A fitted model's guesses:

Si$_2$BiPb$_{15}$O$_{16}$ (#107) was studied in ML-DFT-r2SCAN, where its intrinsic resistivity at 300 K equals 71 uOhm cm.